Formula & Theory & Unrelaxed interfacial cleavage energy [J/m^2] \\
\hline
monolayer MoSi2N4 on WSi2(110) & ML-r²SCAN+rVV10 & 0.39 \\